Calculated results with some random noise added

We ran approximate HSE06 on Mg at the Ga position adjacent to Mg at the Ga position in zinc-blende GaAs in F-43m and found that its binding energy E_b (Mg_Ga′ + Mg_Ga′ -> (Mg_Ga–Mg_Ga)′′, positive means attraction) is -0.42 eV.